# Neural-network predictions for possibly hypothetical materials (not calculations)

According to ML-RPBE, a (112)-oriented surface of HfV2Mn3 (P4/mmm, no. 123) has a RPBE ΔE_ads(*N) of -1.9 eV.